Output of a DFT surrogate for materials that may not exist (not simulated directly)

* CuPS2 (Pnma), P on S's site: ML-r2SCAN+rVV10 with HSE06 band edges (remark: further charges may be stable) transition level above valence band (0/-1) 0.7 eV
* CaMg(AsO4)F (C2/c), Au on As's site: ML-r2SCAN with HSE06 band edges (remark: further charges may be stable) transition level above valence band (0/-1) 3.1 eV
* rhombohedral La7InSi8O28 (R-3m, #166), substitutional Sc on the La site: ML-r2SCAN with HSE06 band edges (remark: further charges may be stable) transition level above valence band (0/-1) 5.6 eV
* Zn2TiGeN4 (P1), interstitial N: ML-r2SCAN with HSE06 band edges (remark: further charges may be stable) transition level above valence band (0/-1) 2.4 eV
* tetragonal La2Ag2O2TeSe (P4mm, #99), substitutional N on the Se site: ML-r2SCAN with HSE06 band edges (remark: further charges may be stable) transition level above valence band (0/-1) 0.5 eV
* monoclinic InSiGeBiO7 (C2/m, #12), Si self-interstitial: ML-DD-RSH-CAM (remark: further charges may be stable) transition level above valence band (0/-1) 4.4 eV
* monoclinic Li9Ag4AsSeO7 (P2/c, #13), O self-interstitial: ML-HSE (remark: further charges may be stable) transition level above valence band (0/-1) 1.0 eV
* Bi2Sn2O7 (Fd-3m), interstitial Sn: ML-HSE (remark: further charges may be stable) transition level above valence band (0/-1) 3.1 eV
* Ag2MgGeSe2S2 (Fmm2), Li on Mg's site: ML-r2SCAN with HSE06 band edges (remark: further charges may be stable) transition level above valence band (0/-1) 0.1 eV
* monoclinic RaWO4 (P21/c, #14), W self-interstitial: ML-r2SCAN with HSE06 band edges (remark: further charges may be stable) transition level above valence band (0/-1) 4.4 eV
* tetragonal zinc gallium telluride (I-4, #82), substitutional Mg on the Ga site: ML-r2SCAN+rVV10 with HSE06 band edges (remark: further charges may be stable) transition level above valence band (0/-1) 0.1 eV
* rhombohedral samarium oxybromide (R-3m, #166), substitutional Mg on the Sm site: ML-HSE (remark: further charges may be stable; 4f levels left out) transition level above valence band (0/-1) 0.7 eV
* hexagonal BaZn(BO3)F (P-6, #174), substitutional As on the O site: ML-r2SCAN with HSE06 band edges (remark: further charges may be stable) transition level above valence band (0/-1) 3.1 eV
* tetragonal NbO(VO4) (P4/n, #85), interstitial H atom: ML-HSE (remark: further charges may be stable) transition level above valence band (0/-1) 3.4 eV
* Na3Np2TiS6 (C2/m), S on Na's site: ML-DD-RSH-CAM (remark: further charges may be stable) transition level above valence band (0/-1) 0.9 eV
* triclinic silver ditungstate (P-1, #2), substitutional Cl on the O site: ML-HSE (remark: further charges may be stable) transition level above valence band (0/-1) 2.8 eV
* monoclinic LaBi3Se6 (P21/m, #11), substitutional N on the Bi site: ML-r2SCAN+rVV10 with HSE06 band edges (remark: further charges may be stable) transition level above valence band (0/-1) 0.8 eV
* tetragonal gallium nitride (P42/mnm, #136), N-site vacancy: ML-HSE (remark: further charges may be stable) transition level above valence band (0/-1) 3.1 eV
* orthorhombic Sr2ZnPdO5 (Cmc21, #36), substitutional N on the O site: ML-r2SCAN with HSE06 band edges (remark: further charges may be stable) transition level above valence band (0/-1) 1.8 eV
* orthorhombic Cs2MgGeS4 (Fddd, #70), Cs-on-S antisite: ML-r2SCAN+rVV10 with HSE06 band edges (remark: further charges may be stable) transition level above valence band (0/-1) 2.7 eV
* monoclinic Cs6TlGaSb4 (P21/m, #11), substitutional Pb on the Tl site: ML-DD-RSH-CAM (remark: further charges may be stable) transition level above valence band (0/-1) 1.1 eV
* hexagonal Zr2N2Se (P63/mmc, #194), substitutional Dy on the Zr site: ML-r2SCAN with HSE06 band edges (remark: further charges may be stable; 4f levels left out) transition level above valence band (0/-1) 0.0 eV
* LiSiSe2 (P42/nmc), Se vacancy: ML-r2SCAN with HSE06 band edges (remark: further charges may be stable) transition level above valence band (0/-1) 2.3 eV
* monoclinic CuSi2P3 (Cc, #9), substitutional C on the P site: ML-HSE (remark: further charges may be stable) transition level above valence band (0/-1) 0.0 eV
* AlF3 (R-3c), O on F's site: ML-HSE (remark: further charges may be stable) transition level above valence band (0/-1) 5.3 eV
* orthorhombic BaNiO2 (Cmcm, #63), substitutional N on the O site: ML-r2SCAN with HSE06 band edges (remark: further charges may be stable) transition level above valence band (0/-1) 1.5 eV
* MgCdSe2 (R3m), Cd on Se's site: ML-DD-RSH-CAM (remark: further charges may be stable) transition level above valence band (0/-1) 3.1 eV
* Na4Dy2Hf2S9 (C2/m), Pb on Na's site: ML-HSE (remark: further charges may be stable; 4f levels left out) transition level above valence band (0/-1) 2.6 eV
* rhombohedral SrCaAgF5 (R-3m, #166), F-site vacancy: ML-r2SCAN with HSE06 band edges (remark: further charges may be stable) transition level above valence band (0/-1) 4.0 eV
* orthorhombic Er2(CN2)NBr (Cmmm, #65), N-on-Br antisite: ML-HSE (remark: further charges may be stable; 4f levels left out) transition level above valence band (0/-1) 1.3 eV
* orthorhombic CsSi3As3 (Pbam, #55), substitutional Rb on the Cs site: ML-r2SCAN with HSE06 band edges (remark: further charges may be stable) transition level above valence band (0/-1) 1.8 eV
* tetragonal ZnIn2SnAs4 (I-42m, #121), substitutional Ru on the Zn site: ML-DD-RSH-CAM (remark: further charges may be stable) transition level above valence band (0/-1) 1.0 eV